Task: estimate the ML-r2SCAN+rVV10 with HSE06 band edges result for TiN(001) on LaAlO₃(101̄0).
Answer: φ_Bn 0.9 eV

Q: What does ML-DFT-r2SCAN give for Cu2 La2 Mg1 O6 (space group I4/mmm)?
A: The hole eff. mass is 0.6 m_0.